# Approximate values from a learned model for known or invented materials (not simulated directly)

With ML-DD-r2SCANH, we obtain for Na2CaO2 (P-1) a DD-r2SCANH minimum direct gap minus fundamental gap of 0.014 eV.